Machine-learning estimates, not calculations

monoclinic HfO2, Li_Hf-Si_O pair by ML-HSE06 (remark: shallow levels aren't counted) => E(+5/+3) − E_VBM 1.65 eV
4H-SiC, Cl_C substitutional defect adjacent to a single Sn atom replacing C by ML-estimated HSE06 => binding energy (positive if they attract) (Cl_C(+3) + Sn_C(0) → Cl_C–Sn_C(+3)) 0.1 eV